Machine-learning estimates for materials that may not exist:

With an ML model of the study of a defect (r²SCAN, against HSE06's band edges), we obtain for the point defect Ba_{Mg} in Mg6BaSi2As2 (I4/mmm) (remark: further charges may be stable) a ΔEf of the defect at midgap under optimal growth conditions for its formation of 1.83 eV.
Calculations on Pt5MnHf (P4/mmm) with ML-r²SCAN yield a formation energy per atom of -0.87 eV atom⁻¹.
Calculations on the point defect Al_{Zn} in Zn3TeSe2 (Cc) with ML-r²SCAN+rVV10 with HSE06 band edges (remark: further charges may be stable) yield a (0/+) CTL above the VBM of 2.24 eV.
Calculations on a neutral Mo vacancy in SrCa2Te9Mo9 (P63/m) (Mo-rich) with ML-r²SCAN yield a formation energy E_f of 1.70 eV.
With ML-r²SCAN+rVV10, we obtain for Ta-ended TaN (10−11) (tungsten carbide type) covered by Al3Sc (111) (remark: this method failed a lab check) a work of separation W_sep of 3.25 J/m^2.
Calculations on the point defect Mn_{Hf} in HfTl2Se3 (P21/m) with ML-DD-RSH-CAM (remark: further charges may be stable) yield a (-/0) CTL above the VBM of 0.00 eV.
With ML-r²SCAN+rVV10 with HSE06 band edges, we obtain for monolayer GeS on Ru(0001) (remark: this method failed a lab check) an n-type SBH of 0.87 eV.
With ML-HSE06+SOC, we obtain for the Al0.25Ga0.75As/Zn0.5625Cd0.4375S0.9375Te0.0625 interface, (110) orientation, at the in-plane lattice constant of GaAs (remark: this method failed a lab check) a valence band offset ΔEv (positive if lower in Zn0.5625Cd0.4375S0.9375Te0.0625) of 1.08 eV.
Calculations on amorphous Si3Sn7Se83S7 with ML-r²SCAN+rVV10 (remark: a learned potential made the glass) yield a ρ of 4.15 g/cc.
With ML-r²SCAN, we obtain for SnGaNi2Sr (P4/nmm) an unscreened plasma frequency of 4.41 eV.
With ML-r²SCAN+rVV10 with HSE06 band edges, we obtain for the LaSn3 (110) [Pm-3m]/HfSiO4 (100) [I41/amd] interface (remark: this method failed a lab check) an n-type SBH of 2.04 eV.
Calculations on a (101) slab of CuNaGeTeS (Pnma) with ML-r²SCAN yield an IP of 3.87 eV.
Calculations on the neutral point defect V_{O} in AgPr4LiO8 (Cmmm) (O-rich chemical potentials) with ML-r²SCAN yield a formation energy E_f of 1.66 eV.
Calculations on Al on Si's site in Sr2GaSiP (P21/m) with ML-HSE06 (remark: further charges may be stable) yield a (-/0) CTL above the VBM of 0.21 eV.
With ML-HSE06, we obtain for Ca3GeTe4 (R-3m) a predicted VBM–CBM gap of 2.15 eV.
With ML-r²SCAN, we obtain for a (100) slab of MgLu4Ge4 (Pnma) a specific surface energy of 1.20 J/m^2.